Estimates from a network trained on simulations for possibly hypothetical materials (not calculations)

When the neutral strontium vacancy (V_Sr) in tetragonal SrMgSi in P4/nmm, #129 (Sr-rich) is calculated with ML-r2SCAN, the formation energy is 2.60 eV.
We ran ML-r2SCAN on the neutral tin vacancy (V_Sn) in orthorhombic ordered SrSn₀.₂₅Ge₀.₇₅ in Pmm2, #25 (Sn-rich) and found that its formation energy is 2.01 eV.
When a neutral B vacancy in Re2B3 in P-6m2 (B-rich) is calculated with ML-r2SCAN, the formation energy is 2.13 eV.
We ran ML-r2SCAN on the neutral antimony vacancy (V_Sb) in orthorhombic ScSbO₄ in Pnc2, #30 (Sb-rich) and found that its formation energy is 11.79 eV.
When the neutral oxygen vacancy (V_O) in monoclinic LuNaTi₂O₆ in C2/c, #15 (O-rich) is calculated with ML-HSE06, the formation energy is 6.06 eV.
When a neutral Au vacancy in Pd12AuSb3 in P4/mmm (Au-rich) is calculated with ML-r2SCAN, the formation energy is 1.14 eV.
We ran ML-r2SCAN on the neutral molybdenum vacancy (V_Mo) in tetragonal Y₂MoO₆ in I4₁/acd, #142 (Mo-rich) and found that its formation energy is 11.83 eV.
We ran ML-r2SCAN on the neutral niobium vacancy (V_Nb) in monoclinic Sc₅NbN₆ in C2/m, #12 (Nb-rich) and found that its formation energy is 3.25 eV.
We ran ML-r²SCAN+U on the neutral barium vacancy (V_Ba) in cubic BaRaPbWO₆ in Fm3̄m, #225 (Ba-rich) and found that its formation energy is 6.99 eV.
We ran ML-r2SCAN on the neutral gallium vacancy (V_Ga) in monoclinic Ga₇B₃ in P2₁/m, #11 (Ga-rich) and found that its formation energy is 0.12 eV.
When the neutral iron vacancy (Vac_Fe) in rhombohedral ordered VFe₂Ge₀.₅Si₀.₅ in R3̄m, #166 (Fe-rich) is calculated with ML-r2SCAN, the formation energy is 0.58 eV.
We ran ML-r2SCAN on the neutral scandium vacancy (V_Sc) in rhombohedral ScHfAsS₂ in R3̄m, #166 (Sc-rich) and found that its formation energy is 6.70 eV.
When the neutral sulfur vacancy (V_S) in triclinic K₃GeBS₅ in P1̄, #2 (S-rich) is calculated with ML-r²SCAN+rVV10, the formation energy is 1.55 eV.
We ran ML-r2SCAN on the neutral magnesium vacancy (V_Mg) in cubic MgSiAs₂ in P4̄3m, #215 (Mg-rich) and found that its formation energy is 3.36 eV.
When a neutral Ta vacancy in Ba2ScTaO6 in Fm-3m (Ta-rich) is calculated with ML-r2SCAN, the formation energy is 16.49 eV.
When a neutral Ge vacancy in CaCoGe in P4/nmm (Ge-rich) is calculated with ML-r²SCAN+rVV10, the formation energy is 3.27 eV.
We ran ML-r²SCAN+rVV10 on the neutral cobalt vacancy (V_Co) in monoclinic Co₃Ni₆Sb₄Te₁₀ in Cm, #8 (Co-rich) and found that its formation energy is 0.24 eV.
We ran ML-r2SCAN on the neutral nickel vacancy (V_Ni) in rhombohedral ordered Hf₁.₅Zr₁.₅ZnCo₇Ni in R3̄m, #166 (Ni-rich) and found that its formation energy is 1.81 eV.
When the neutral tungsten vacancy (V_W) in cubic Y₄B₅W₂ in P23, #195 (W-rich) is calculated with ML-r2SCAN, the formation energy is 2.52 eV.
We ran ML-r2SCAN on the neutral sulfur vacancy (V_S) in orthorhombic Al₅As₃S₃ in Pmm2, #25 (S-rich) and found that its formation energy is 3.35 eV.
We ran ML-r2SCAN on the neutral oxygen vacancy (V_O) in orthorhombic Y₃HfO₄ in Cmmm, #65 (O-rich) and found that its formation energy is 6.01 eV.
When the neutral nitrogen vacancy (V_N) in rhombohedral Hf₂MoN₂ in R3̄m, #166 (N-rich) is calculated with ML-r²SCAN+rVV10, the formation energy is 3.27 eV.
We ran ML-r²SCAN+rVV10 on the neutral erbium vacancy (V_Er) in orthorhombic Er₂AsSi₂B in Fddd, #70 (Er-rich) and found that its formation energy is 5.02 eV.
When the neutral niobium vacancy (V_Nb) in rhombohedral ZrNb₃C₄ in R3̄m, #166 (Nb-rich) is calculated with ML-r2SCAN, the formation energy is 4.77 eV.